# Estimates from a network trained on simulations

We ran ML-HSE06 with spin–orbit coupling on the interface of InₓGa₁₋ₓAs (x = 0.375) with In₀.₃₇₅Ga₀.₆₂₅As₀.₈₁₂₅P₀.₁₈₇₅ on a (110) InP substrate (remark: this method failed a lab check) and found that its hole barrier from the first layer into the second is 0.04 eV.
We ran ML-HSE06 with spin–orbit coupling on the interface of Si₁₋ₓGeₓ (x = 0.84375) with Si₁₋ₓGeₓ (x = 0.6875) on a (110) GaAs substrate (remark: this method failed a lab check) and found that its hole barrier from the first layer into the second is 0.10 eV.
When the interface of GaSb with InₓAl₁₋ₓAs (x = 0.4375) on a (001) InP substrate is calculated with ML-HSE06 with spin–orbit coupling (remark: this method failed a lab check), the hole barrier from the first layer into the second is 1.17 eV.
When Zn0.3125Cd0.25Mg0.4375S/AlAs on GaAs(001) is calculated with ML-HSE06 with spin–orbit coupling (remark: this method failed a lab check), the hole barrier from the first layer into the second is -1.52 eV.
We ran ML-HSE06 with spin–orbit coupling on In0.5Ga0.5P/AlAs on ZnTe(001) (remark: this method failed a lab check) and found that its hole barrier from the first layer into the second is 0.14 eV.
When the interface of In₀.₆₈₇₅Al₀.₂₅Ga₀.₀₆₂₅P with In₀.₆₈₇₅Al₀.₀₆₂₅Ga₀.₂₅As on a (110) In₀.₃₇₅Ga₀.₆₂₅As substrate is calculated with ML-HSE06 with spin–orbit coupling (remark: this method failed a lab check), the hole barrier from the first layer into the second is -0.64 eV.
When the interface of In₀.₃₁₂₅Al₀.₆₈₇₅As₀.₆₈₇₅Sb₀.₃₁₂₅ with In₀.₃₇₅Al₀.₆₂₅As₀.₁₈₇₅Sb₀.₈₁₂₅ on a (110) GaAs substrate is calculated with ML-HSE06 with spin–orbit coupling (remark: this method failed a lab check), the hole barrier from the first layer into the second is -0.56 eV.
When the interface of AlSb with AlₓGa₁₋ₓAs (x = 0.4375) on a (110) In₀.₂₅Ga₀.₇₅As substrate is calculated with ML-HSE06 with spin–orbit coupling (remark: this method failed a lab check), the hole barrier from the first layer into the second is 0.84 eV.
When the interface of Zn₀.₃₁₂₅Mg₀.₆₈₇₅Se₀.₃₁₂₅Te₀.₆₈₇₅ with In₀.₁₈₇₅Al₀.₈₁₂₅As₀.₁₂₅Sb₀.₈₇₅ on a (110) Zn₀.₃₁₂₅Mg₀.₆₈₇₅Te substrate is calculated with ML-HSE06 with spin–orbit coupling (remark: this method failed a lab check), the hole barrier from the first layer into the second is -1.17 eV.
When the interface of InₓGa₁₋ₓP (x = 0.875) with InAs₁₋ₓPₓ (x = 0.9375) on a (001) In₀.₂₅Al₀.₇₅As substrate is calculated with ML-HSE06 with spin–orbit coupling (remark: this method failed a lab check), the hole barrier from the first layer into the second is -0.09 eV.
When the interface of HgₓZn₁₋ₓS (x = 0.1875) with Si on a (110) MgS₀.₆₈₇₅Se₀.₃₁₂₅ substrate is calculated with ML-HSE06 with spin–orbit coupling (remark: this method failed a lab check), the hole barrier from the first layer into the second is -1.11 eV.
We ran ML-HSE06 with spin–orbit coupling on In0.75Ga0.25P/Zn0.8125Cd0.1875Te on InAs(001) (remark: this method failed a lab check) and found that its hole barrier from the first layer into the second is -0.13 eV.
When In0.5Ga0.5P/ZnSe0.375Te0.625 on In0.6875Ga0.3125P(001) is calculated with ML-HSE06 with spin–orbit coupling (remark: this method failed a lab check), the hole barrier from the first layer into the second is -0.34 eV.
We ran ML-HSE06 with spin–orbit coupling on the interface of Al₀.₅₆₂₅Ga₀.₄₃₇₅P₀.₂₅Sb₀.₇₅ with InₓGa₁₋ₓAs (x = 0.625) on a (001) GaAs substrate (remark: this method failed a lab check) and found that its hole barrier from the first layer into the second is 0.39 eV.
When the interface of CdₓMg₁₋ₓTe (x = 0.5) with CdTe on a (001) CdSe₀.₃₁₂₅Te₀.₆₈₇₅ substrate is calculated with ML-HSE06 with spin–orbit coupling (remark: this method failed a lab check), the hole barrier from the first layer into the second is -0.37 eV.
We ran ML-HSE06 with spin–orbit coupling on the interface of In₀.₅₆₂₅Ga₀.₄₃₇₅As₀.₁₂₅P₀.₈₇₅ with CdSe on a (001) GaAs substrate (remark: this method failed a lab check) and found that its hole barrier from the first layer into the second is 0.21 eV.
We ran ML-HSE06 with spin–orbit coupling on the interface of In₀.₀₆₂₅Al₀.₉₃₇₅As₀.₅₆₂₅P₀.₄₃₇₅ with In₀.₂₅Al₀.₇₅As₀.₃₁₂₅Sb₀.₆₈₇₅ on a (110) GaAs substrate (remark: this method failed a lab check) and found that its hole barrier from the first layer into the second is -1.38 eV.
When Si0.125Ge0.875/Zn0.5Mg0.5S0.5Se0.5 on In0.5625Al0.4375P(001) is calculated with ML-HSE06 with spin–orbit coupling (remark: this method failed a lab check), the hole barrier from the first layer into the second is 2.13 eV.
We ran ML-HSE06 with spin–orbit coupling on the interface of GaSb with InₓAl₁₋ₓAs (x = 0.9375) on a (001) In₀.₈₇₅Al₀.₁₂₅As substrate (remark: this method failed a lab check) and found that its hole barrier from the first layer into the second is 0.68 eV.
We ran ML-HSE06 with spin–orbit coupling on the interface of MgSe₁₋ₓTeₓ (x = 0.3125) with MgSe₁₋ₓTeₓ (x = 0.25) on a (001) GaSb substrate (remark: this method failed a lab check) and found that its hole barrier from the first layer into the second is 0.09 eV.
When Si0.75Ge0.25/Si0.15625Ge0.84375 on Si0.5Ge0.5(001) is calculated with ML-HSE06 with spin–orbit coupling (remark: this method failed a lab check), the hole barrier from the first layer into the second is -0.51 eV.
We ran ML-HSE06 with spin–orbit coupling on the interface of AlAs₁₋ₓSbₓ (x = 0.75) with InAs₁₋ₓPₓ (x = 0.25) on a (001) InP substrate (remark: this method failed a lab check) and found that its hole barrier from the first layer into the second is 0.25 eV.
When the interface of ZnS₁₋ₓTeₓ (x = 0.8125) with AlₓGa₁₋ₓSb (x = 0.375) on a (001) GaSb substrate is calculated with ML-HSE06 with spin–orbit coupling (remark: this method failed a lab check), the hole barrier from the first layer into the second is -0.63 eV.
We ran ML-HSE06 with spin–orbit coupling on InAs0.25P0.75/In0.875Al0.125P on GaAs(110) (remark: this method failed a lab check) and found that its hole barrier from the first layer into the second is 0.31 eV.
We ran ML-HSE06 with spin–orbit coupling on the interface of In₀.₁₈₇₅Al₀.₃₁₂₅Ga₀.₅As with MgSe₁₋ₓTeₓ (x = 0.0625) on a (001) InP substrate (remark: this method failed a lab check) and found that its hole barrier from the first layer into the second is 1.47 eV.
We ran ML-HSE06 with spin–orbit coupling on the interface of In₀.₆₂₅Al₀.₂₅Ga₀.₁₂₅As with InₓGa₁₋ₓP (x = 0.875) on a (110) InAs₀.₈₇₅P₀.₁₂₅ substrate (remark: this method failed a lab check) and found that its hole barrier from the first layer into the second is 0.21 eV.
We ran ML-HSE06 with spin–orbit coupling on the interface of GaAs₀.₁₈₇₅P₀.₂₅Sb₀.₅₆₂₅ with AlP on a (110) Ge substrate (remark: this method failed a lab check) and found that its hole barrier from the first layer into the second is 1.59 eV.
We ran ML-HSE06 with spin–orbit coupling on GaAs0.5P0.5/In0.75Ga0.25P on GaAs0.9375Sb0.0625(001) (remark: this method failed a lab check) and found that its hole barrier from the first layer into the second is 0.27 eV.
When the interface of CdₓMg₁₋ₓS (x = 0.4375) with HgₓZn₁₋ₓSe (x = 0.375) on a (001) InAs substrate is calculated with ML-HSE06 with spin–orbit coupling (remark: this method failed a lab check), the hole barrier from the first layer into the second is -1.09 eV.
We ran ML-HSE06 with spin–orbit coupling on the interface of AlₓGa₁₋ₓAs (x = 0.1875) with InₓGa₁₋ₓP (x = 0.25) on a (110) GaAs substrate (remark: this method failed a lab check) and found that its hole barrier from the first layer into the second is 0.30 eV.
We ran ML-HSE06 with spin–orbit coupling on the interface of InₓAl₁₋ₓP (x = 0.875) with ZnₓCd₁₋ₓS (x = 0.125) on a (001) GaSb substrate (remark: this method failed a lab check) and found that its hole barrier from the first layer into the second is 0.79 eV.
When the interface of InAs₁₋ₓPₓ (x = 0.0625) with AlAs₁₋ₓPₓ (x = 0.375) on a (001) AlAs₀.₄₃₇₅Sb₀.₅₆₂₅ substrate is calculated with ML-HSE06 with spin–orbit coupling (remark: this method failed a lab check), the hole barrier from the first layer into the second is 0.46 eV.